W3Nb2Ge3 in P21
functional: ML-r²SCAN
reflectance (650 nm): 54.9 %

Au<sub>3</sub>Ni in No. 136
functional: ML-r²SCAN
reflectance (650 nm): 66.3 %

Nb<sub>7</sub>FeCo<sub>7</sub>B<sub>8</sub>W in No. 111
functional: ML-r²SCAN
reflectance (650 nm): 56.9 %

Mg6Ta4MnRhW in R-3m
functional: ML-r²SCAN
reflectance (650 nm): 58.7 %

Sr<sub>3</sub>Sc<sub>12</sub>Mg in No. 123
functional: ML-r²SCAN
reflectance (650 nm): 56.9 %

Sr<sub>2</sub>MgPt<sub>3</sub>Ge<sub>4</sub> in No. 115
functional: ML-r²SCAN
reflectance (650 nm): 60.9 %

TmW<sub>10</sub>Si<sub>2</sub> in No. 129
functional: ML-r²SCAN
reflectance (650 nm): 56.4 %

Zn<sub>12</sub>Si<sub>12</sub>Pd<sub>2</sub>Pt<sub>3</sub>Rh<sub>3</sub> in No. 35
functional: ML-r²SCAN
reflectance (650 nm): 53.0 %

TaIrCu in No. 63
functional: ML-r²SCAN
reflectance (650 nm): 50.2 %

HfCPd<sub>2</sub>Cu<sub>2</sub>In<sub>2</sub> in No. 115
functional: ML-r²SCAN
reflectance (650 nm): 49.5 %

Ca<sub>2</sub>Ti<sub>5</sub>GaMn<sub>2</sub> in No. 127
functional: ML-r²SCAN
reflectance (650 nm): 53.0 %

Mn<sub>2</sub>Zr<sub>2</sub>Zn in No. 11
functional: ML-r²SCAN
reflectance (650 nm): 57.3 %

Ca<sub>2</sub>YAl<sub>4</sub>Ga<sub>2</sub> in No. 8
functional: ML-r²SCAN
reflectance (650 nm): 55.6 %

Ba2MgNi4Sc3 in P-4m2
functional: ML-r²SCAN
reflectance (650 nm): 54.9 %

Er5Zn6Ag2Rh in Cmmm
functional: ML-r²SCAN
reflectance (650 nm): 63.4 %

Pr<sub>4</sub>Bi<sub>3</sub>Sb<sub>3</sub> in No. 71
functional: ML-r2SCAN+rVV10
reflectance (650 nm): 46.7 %